ML estimates for materials that may not exist (not first-principles results):

Calculations on zircon-type ZrSiO<sub>4</sub>(110)/cubic C(111) with ML-r2SCAN+rVV10 (remark: this method failed a lab check) yield a work per unit area to separate the interface into two free surfaces of 2.30 J/m². Calculations on non-crystalline 71.5HfO<sub>2</sub>·11.5Lu<sub>2</sub>O<sub>3</sub>·9.7B<sub>2</sub>O<sub>3</sub>·7.3TiO<sub>2</sub> with ML-r2SCAN with HSE06's shift (remark: a learned potential made the glass; this method failed a lab check) yield a predicted E<sub>Tauc</sub> of 4.51 eV.